A fitted model's guesses for materials that may not exist (not simulated directly)

ML-r2SCAN predicts that LuRh on amorphous Al2O3 (remark: a learned potential made the glass) has an unrelaxed work of adhesion of 2.80 J m-2.